Values estimated by a neural network

AgHg2InS4 (space group Cm), Ba_{In} defect; an ML model of the study of a defect (r²SCAN+rVV10, against HSE06's band edges) (remark: further charges may be stable); mid-gap defect formation energy in the most favourable chemical-potential limit 1.64 eV
Hf4SnC2In (space group P-6m2); ML-DFT-r2SCAN; bulk modulus K 144 GPa
AlGaN2(110) (Pmc2_1) [wurtzite (10-10)]/BaTiO3(100) (P4mm) heterostructure; ML-r²SCAN+rVV10 with HSE06 band edges; valence band offset ΔEv (positive if lower in BaTiO3) 0.95 eV
Al2TiPt3 (space group Immm), (001) surface; ML-DFT-PBEsol; workfunction 4.55 eV
Ca3Y2ThBi2As4 (space group I4/mmm); ML-DFT-r2SCAN; rigidity modulus 34.6 GPa
Si1−xGex (x = 0.6875)/HgxZn1−xSe (x = 0.125) heterojunction (substrate: Si(001)); ML-HSE06+SOC (remark: this method failed a lab check); conduction band offset ΔEc (positive if lower in Si0.3125Ge0.6875) -0.12 eV
MgTi2O4 (space group Imma), T = 300 K; ML-DFT-r2SCAN; isotope-pure lattice thermal conductivity (LTC) 20.8 W/m-K
4H-SiC covered by a-Be0.7Ge0.3O1.3; ML-r²SCAN with hybrid band edges (remark: a learned potential made the glass; this method failed a lab check); ΔEc (Be0.7Ge0.3O1.3 minus 4H-SiC) 0.84 eV